Estimates from a network trained on simulations for possibly hypothetical materials (not simulated directly)

formula & symmetry & method & ρλ along the worst axis [×10⁻¹⁶ Ω m²] \\
\hline
orthorhombic Ru6Sc5Zr & #71 & ML-DFT-r2SCAN & 9.0 \\